Surrogate-model predictions

cubic ZnTe, Te monovacancy complexed with a Zn monovacancy (V(Te)–V(Zn)) by estimated HSE06 => binding energy (positive if they attract) (v_Te(+2) + v_Zn(-2) → v_Te–v_Zn(0)) 1.7 eV
rhombohedral perovskite LaAlO3, Ge dopant on a La site complexed with a La monovacancy (Ge(La)–V(La)) by ML-estimated HSE06 (remark: shallow levels aren't counted) => transition level above valence band (-2/-4) 3.94 eV
monoclinic HfO2 (space group P21/c), Nb on Hf's site next to interstitial Cu by surrogate HSE06 => binding energy (positive if they attract) (Nb_Hf(-1) + Cu_i(+1) → Nb_Hf–Cu_i(0)) 0.75 eV
β-Si3N4 (space group P63/m), C on Si's site next to Ga on Si's site by ML-estimated HSE06 => binding energy (positive if they attract) (between neutral defects) 0.93 eV
ZnSe (space group F-43m), Cr migration by the interstitial mechanism, zinc-blende, charge +2 by ML-r²SCAN => migration barrier 0.7 eV
w-AlN, Fe dopant on an Al site complexed with a Ti dopant on an Al site (Fe(Al)–Ti(Al)) by ML-estimated HSE06 => binding energy (positive if they attract) (Fe_Al(-1) + Ti_Al(-1) → Fe_Al–Ti_Al(-2)) -0.17 eV
beta-Ga2O3 (space group C2/m), Zr on Ga's site next to interstitial Cl by estimated HSE06 => binding energy (positive if they attract) (Zr_Ga(+1) + Cl_i(-1) → Zr_Ga–Cl_i(0)) 0.98 eV
wurtzite ZnO (space group P63mc), Nb on Zn's site next to a vacancy of O by surrogate HSE06 => binding energy (positive if they attract) (Nb_Zn(+2) + v_O(0) → Nb_Zn–v_O(+2)) 0.08 eV
hexagonal BN (space group P6_3/mmc), migration of the Co interstitial, hexagonal, q = 0 by surrogate r²SCAN => migration barrier 0.16 eV
Au (space group Fm-3m), Sn migration by the vacancy mechanism, fcc, on Au's site, paired with a vacancy of Au by surrogate r²SCAN => migration barrier 0.69 eV
diamond cubic Si, Cl interstitial complexed with the vanadium interstitial by ML-estimated HSE06 => binding energy (positive if they attract) (Cl_i(0) + vanadium_i(0) → Cl_i–vanadium_i(0)) 1.41 eV
4H-SiC (space group P6_3mc), Al dopant on a Si site complexed with a Be dopant on a C site (Al(Si)–Be(C)) by surrogate HSE06 => binding energy (positive if they attract) (Fermi level at mid-gap) -0.28 eV
bixbyite In2O3 (space group Ia-3), Ga dopant on an In site complexed with a Se dopant on an O site (Ga(In)–Se(O)) by estimated HSE06 (remark: shallow levels aren't counted) => transition level above valence band (+6/+4) 0.48 eV
low quartz (SiO2), Ba dopant on a Si site complexed with a S dopant on an O site (Ba(Si)–S(O)) by ML-HSE06 => binding energy (positive if they attract) (Ba_Si(-2) + S_O(0) → Ba_Si–S_O(-2)) 0.94 eV
monoclinic InGaZnO4 (space group P2/m), In monovacancy complexed with a Zn monovacancy (V(In)–V(Zn)), ordered alloy structure by ML-estimated HSE06 (remark: shallow levels aren't counted) => transition level above valence band (0/-1) 1.17 eV
cubic BAs, O dopant on an As site complexed with the H interstitial (O(As)–H(i)) by estimated HSE06 => binding energy (positive if they attract) (Fermi level at the conduction band's bottom) 1.32 eV
2H-WSe2 (space group P63/mmc), F on Se's site next to Sb on W's site by surrogate HSE06 => binding energy (positive if they attract) (between neutral defects) 1.76 eV
rhombohedral Al2O3 (space group R-3c), diffusion of Al-site Cd via Al vacancies, corundum, q = -4 by ML-estimated r²SCAN => migration barrier 2.47 eV
zincblende GaAs (space group F-43m), Cu dopant on a Ga site complexed with a Zr dopant on a Ga site (Cu(Ga)–Zr(Ga)) by ML-estimated HSE06 => binding energy (positive if they attract) (Cu_Ga(-2) + Zr_Ga(+1) → Cu_Ga–Zr_Ga(-1)) 0.64 eV
trigonal La2O3 (space group P-3m1), migration of the S interstitial, hexagonal, q = 0 by ML-r²SCAN => migration barrier 0.9 eV
HfZrO4 (space group Pc), N on O's site next to interstitial Fe, an ordered alloy by surrogate HSE06 => binding energy (positive if they attract) (N_O(+1) + Fe_i(+2) → N_O–Fe_i(+3)) 1.05 eV
alpha-GaN, Ni dopant on a Ga site complexed with the Co interstitial (Ni(Ga)–Co(i)) by ML-predicted HSE06 => binding energy (positive if they attract) (Ni_Ga(-1) + Co_i(+1) → Ni_Ga–Co_i(0)) 0.89 eV
zincblende SiGe (space group F-43m), B dopant on a Ge site complexed with the K interstitial (B(Ge)–K(i)), ordered alloy structure by ML-estimated HSE06 => binding energy (positive if they attract) (B_Ge(-1) + K_i(+1) → B_Ge–K_i(0)) 0.32 eV
monoclinic ZrO2, Lu dopant on a Zr site complexed with a Si dopant on an O site (Lu(Zr)–Si(O)) by ML-predicted HSE06 (remark: shallow levels aren't counted) => transition level above valence band (0/-1) 3.21 eV